Rough figures, taken from calculations and perturbed at random.

The (-1/-2) thermodynamic transition level above the valence band edge obtained with approximate DFT (r2SCAN) for the Al-Sn pair (Al<sub>Si</sub>–Sn<sub>Si</sub>) in alpha-quartz SiO<sub>2</sub> (P3<sub>2</sub>21) (remark: some electrons of Al_Si–Sn_Si(-2) may be the host's own) is 6.4 eV.
The approximate HSE06 + SOC prediction for the VBO (first layer − the second layer) of Si0.78125Ge0.15625Sn0.0625/Ge on Si0.5Ge0.5(001) is about -0.6 eV.
For the (+1/0) thermodynamic transition level above the valence band edge of C on S's site next to Re on Mo's site in 2H-MoS2 (P63/mmc), approximate DFT (r2SCAN) yields -0.37 eV.
The approximate r²SCAN+rVV10 with HSE06 band edges value of the VBO (film − the substrate) for Pnma Mg<sub>2</sub>SiO<sub>4</sub> (010) covered by F-43m BAs (110) is about 4.21 eV.
System: diffusion of interstitial Pt in tetragonal TiSrO<sub>3</sub> (2+ charge state); functional: approximate hybrid DFT (HSE06); migration barrier for 3D diffusion: about 3.9 eV.
In approximate DFT (r2SCAN), the metastable (+2/+1) thermodynamic transition level above the valence band edge associated with Sn on Si's site next to a vacancy of O in alpha-quartz SiO2 (P3221) (remark: Sn_Si–v_O(+2) may not be converged) is about 0.51 eV.
Approximate DFT (r2SCAN) | Sb in place of N at the interface of In0.25Ga0.75N on GaN(0001) (2.85×10¹⁴ per cm²) | impurity segregation energy (interface minus bulk GaN) | about -0.7 eV
[approximate hybrid DFT (HSE06)] The (+1/0) thermodynamic transition level below the conduction band edge for the Ag-Cl pair (Ag<sub>Zn</sub>–Cl<sub>S</sub>) in cubic ZnS is about 4.0 eV.
We report the approximate hybrid DFT (HSE06) impurity segregation energy (interface minus bulk GaSb) for the InAs/GaSb(001) heterostructure with an interfacial Sb atom replaced by S (1.33×10¹⁴/cm²) as -0.30 eV.
Estimated migration energy along [0 0 1] for diffusion of interstitial Pt in zircon-type HfSiO<sub>4</sub> (neutral charge state) (approximate DFT (r2SCAN)): 0.6 eV.
Entry for the Si-vacancy pair (Si<sub>Al</sub>–V<sub>N</sub>) in AlN: approximate PBE0 (+2/+1) thermodynamic transition level above the valence band edge = 3.4 eV.
Our approximate hybrid DFT (HSE06) estimate of the pairing energy for Fermi energy at the conduction band edge (positive = bound) for the Hf-Li pair (Hf<sub>Al</sub>–Li<sub>Al</sub>) in AlN is 0.96 eV.
For reference, the approximate DFT (r2SCAN) impurity segregation energy (interface minus bulk In<sub>0.25</sub>Ga<sub>0.75</sub>N) for Mn replacing Ga or In at the interface of In<sub>0.25</sub>Ga<sub>0.75</sub>N grown on GaN(0001) (2.85×10¹⁴/cm²) (remark: a nearly equal site gives another shift) is -0.04 eV.
System: I-42d CaGeN2(001) on Fm-3m NaCl(100); functional: approximate r²SCAN+rVV10 with HSE06 band edges; CBO (film − the substrate): about 0.0 eV.
